Learned estimates of DFT results for known or invented materials

rhombohedral ZrSn2Se4 (R3, no. 146) / ML-r2SCAN / wavenumber of the highest-lying longitudinal polar phonon: 243 1/cm
tetragonal Ba2MnSm6O12 (P-42m, no. 111) / ML-r2SCAN+U and HSE06 / wavenumber of the highest-lying longitudinal polar phonon: 618 1/cm
monoclinic Ca2W3Se8 (Cm, no. 8) / ML-r2SCAN+U / wavenumber of the highest-lying longitudinal polar phonon: 302 1/cm
triclinic Ag2SbPSe4 (P1, no. 1) / ML-r2SCAN and r2SCAN+rVV10 / wavenumber of the highest-lying longitudinal polar phonon: 380 1/cm
triclinic BaMg5Sb4As2P2 (P-1, no. 2) / ML-r2SCAN and r2SCAN+rVV10 / wavenumber of the highest-lying longitudinal polar phonon: 383 1/cm
trigonal Ba3Sr2Be10P10 (P312, no. 149) / ML-r2SCAN / wavenumber of the highest-lying longitudinal polar phonon: 627 1/cm
monoclinic Ba4Cu2O7 (P2_1/c, no. 14) / ML-r2SCAN / wavenumber of the highest-lying longitudinal polar phonon: 610 1/cm
monoclinic Cs5Rb5Tl2F12 (Pm, no. 6) / ML-r2SCAN / wavenumber of the highest-lying longitudinal polar phonon: 313 1/cm
monoclinic Na2Rh2NpS6 (C2/m, no. 12) / ML-r2SCAN and r2SCAN+rVV10 / wavenumber of the highest-lying longitudinal polar phonon: 353 1/cm
V2SiSe4 (R-3) / ML-r2SCAN / wavenumber of the highest-lying longitudinal polar phonon: 446 1/cm
rhombohedral PbCoF6 (R-3, no. 148) / ML-r2SCAN+U and HSE06 / wavenumber of the highest-lying longitudinal polar phonon: 568 1/cm
TaAsSe3S (P1) / ML-r2SCAN and r2SCAN+rVV10 / wavenumber of the highest-lying longitudinal polar phonon: 404 1/cm